* largely disordered LaW deposited on a-HfO₂: ML-r²SCAN (remark: a learned potential made the glass; this method failed a lab check) metal gate effective work function 3.3 eV
* SiCr deposited on a-HfSiO₄: ML-r²SCAN (remark: a learned potential made the glass; this method failed a lab check) metal gate effective work function 4.4 eV
* Zn3Co on amorphous SiO2: ML-r²SCAN (remark: a learned potential made the glass; this method failed a lab check) metal gate effective work function 3.9 eV
* crystalline IrMo deposited on a-HfSiO₄: ML-r²SCAN (remark: a learned potential made the glass; this method failed a lab check) metal gate effective work function 4.7 eV
* Pd₃W deposited on a-HfO₂, interfacial oxygen 4.5 nm⁻²: ML-r²SCAN (remark: a learned potential made the glass; this method failed a lab check) metal gate effective work function 5.1 eV
* crystalline Mo₃AlN₄ deposited on a-HfO₂, interfacial oxygen 2 nm⁻²: ML-r²SCAN (remark: a learned potential made the glass; this method failed a lab check) metal gate effective work function 4.3 eV
* crystalline TiWN2 on amorphous HfO2 with 4.5 O/nm² between them: ML-r²SCAN (remark: a learned potential made the glass; this method failed a lab check) metal gate effective work function 4.9 eV
* Os₃Pt deposited on a-ZrO₂: ML-r²SCAN (remark: a learned potential made the glass; this method failed a lab check) metal gate effective work function 4.7 eV
* BaPd deposited on a-ZrO₂: ML-r²SCAN (remark: a learned potential made the glass; this method failed a lab check) metal gate effective work function 3.5 eV
* crystalline Hf3Ti on amorphous Al2O3 with 2 O/nm² between them: ML-r²SCAN (remark: a learned potential made the glass; this method failed a lab check) metal gate effective work function 3.6 eV
* crystalline HfNbN₂ deposited on a-HfSiO₄, interfacial oxygen 4.5 nm⁻²: ML-r²SCAN (remark: a learned potential made the glass; this method failed a lab check) metal gate effective work function 4.7 eV
* largely disordered Al₃Au deposited on a-HfSiO₄: ML-r²SCAN (remark: a learned potential made the glass; this method failed a lab check) metal gate effective work function 3.9 eV
* largely disordered Cd₃Al deposited on a-HfO₂, interfacial oxygen 7 nm⁻²: ML-r²SCAN (remark: a learned potential made the glass; this method failed a lab check) metal gate effective work function 4.4 eV
* crystalline Ta₃TiN₄ deposited on a-ZrO₂: ML-r²SCAN (remark: a learned potential made the glass; this method failed a lab check) metal gate effective work function 4.0 eV
* Ti3W on amorphous HfO2: ML-r²SCAN (remark: a learned potential made the glass; this method failed a lab check) metal gate effective work function 3.6 eV
* crystalline CrHfN₂ deposited on a-HfO₂: ML-r²SCAN (remark: a learned potential made the glass; this method failed a lab check) metal gate effective work function 3.7 eV